These calculated values have been blurred a little, so none is exact

At the approximate HSE06 level, a defect pair of a substitutional F impurity at the O site and a substitutional P impurity at the Si site (F_O–P_Si) in zircon-type hafnium(IV) silicate (remark: some electrons of F_O–P_Si(-6) may be the host's own; F_O–P_Si(-6) may not be converged; the host may rearrange around F_O–P_Si(-6)) shows a transition level above valence band (-4/-6) of 7.29 eV.

At the approximate HSE06 level, a defect pair of a vacant Ge site and O in an interstitial position (Va_Ge–O_i) in zinc-blende SiGe (an ordered alloy) (remark: the host may rearrange around v_Ge–O_i(-1); v_Ge–O_i can rearrange into a lower defect) shows a transition level below conduction band (0/-1) of 0.47 eV.

According to approximate HSE06, a defect pair of Al on a lattice site and Ga on a lattice site (Al_Ge–Ga_Ge) in Ge (germanium) (remark: Al_Ge–Ga_Ge(0) may not be converged) has a binding energy (positive if they attract) (Al_Ge(-1) + Ga_Ge(-1) + 2 h⁺ → Al_Ge–Ga_Ge(0)) of 0.13 eV.

According to approximate HSE06, a defect pair of a substitutional C impurity at the O site and a substitutional Ge impurity at the Ga site (C_O–Ge_Ga) in monoclinic gallium sesquioxide has a binding energy (positive if they attract) (Fermi level at mid-gap) of -0.14 eV.

At the approximate HSE06 level, Li on Zn's site next to N on O's site in InGaZnO4 (space group P2/m) (an ordered alloy) shows a binding energy (positive if they attract) (between neutral defects) of 0.93 eV.

At the approximate HSE06 level, a defect pair of antisite B on the N sublattice and a vacant N site (B_N–Va_N) in h-boron nitride shows a binding energy (positive if they attract) (between neutral defects) of 1.87 eV.

At the approximate HSE06 level, a defect pair of a substitutional O impurity at the F site and a substitutional O impurity at the F site (O_F–O_F) in alpha-calcium difluoride shows a transition level above valence band (+1/0) of 4.15 eV.

According to approximate HSE06, a defect pair of a substitutional C impurity at the Ga site and a substitutional O impurity at the N site (C_Ga–O_N) in GaN (gallium mononitride) has a binding energy (positive if they attract) (Fermi level at the valence band's top) of 0.71 eV.

According to approximate r2SCAN, migration of the Ge_Al–Va_Al pair in Al (aluminium) has a migration barrier (in all three dimensions) of 0.76 eV.

At the approximate HSE06 level, a defect pair of a substitutional C impurity at the O site and a substitutional Mg impurity at the Hf site (C_O–Mg_Hf) in monoclinic hafnium(IV) oxide shows a transition level above valence band (0/-2) of 3.72 eV.

At the approximate HSE06 level, a defect pair of B on a lattice site and Na in an interstitial position (B_Si–Na_i) in Si (elemental silicon) shows a binding energy (positive if they attract) (between neutral defects) of 0.99 eV.

According to approximate HSE06, N on O's site next to a vacancy of Zn in wurtzite ZnO (space group P63mc) (remark: N_O–v_Zn(+3) can rearrange into a lower defect; N_O–v_Zn can rearrange into a lower defect) has a transition level above valence band (+3/+1) of 0.66 eV.